Predictions of a model fitted to DFT for possibly hypothetical materials.

Calculations on Br1 Cl5 Ru1 Tl2 [Fmm2, orthorhombic] with ML-r2SCAN+rVV10 yield a B0 of 21 GPa.
With ML-RPBE, we obtain for a (201)-oriented Ca2 Cu1 La4 Ru2 Si3 surface [P2/c, monoclinic] a vacuum work function of 2.7 eV.
With ML-HSE06, we obtain for a (10-2)-oriented I1 Se2 Si2 Tb3 Te6 surface [P2_1, monoclinic] (from the bulk band edges) (remark: 4f levels left out) an IP of 5.9 eV.
With ML-r²SCAN, we obtain for a (010)-oriented Ba1 Hf3 Ir2 surface [Pmc2_1, orthorhombic] a surface energy per unit area of 0.7 J m⁻².